tetragonal K2TlCrBr6 (No. 115) by ML-r2SCAN+U+rVV10 shifted to the HSE06 gap => α_direct at λ = 589 nm 0.0 per μm
orthorhombic Zn3SeS2 (No. 36) by ML-r2SCAN+rVV10 => width of the widest forbidden frequency range between phonon bands 39 cm⁻¹